Surrogate-model predictions for real and hypothetical materials (not first-principles results).

GePt3 (P4/nmm, tetragonal) | ML-DFT (r2SCAN) | estimated energy gap 0.00 eV
ZnZrSb2O6 (P1, triclinic) | ML-DFT (r2SCAN) | estimated energy gap 3.12 eV
LaPtZn3 (Cmcm, orthorhombic), (101) facet | ML-DFT (r2SCAN) | r2SCAN-calculated adsorption energy E_ads for H2O -0.71 eV
amorphous SiO2/HfO2 gate stack with PbO_x dipole layer | ML-DFT (r2SCAN) (remark: a learned potential made the glass; this method failed a lab check; the HfO2 is largely crystalline) | threshold-voltage change (ΔV_TH) -0.914 V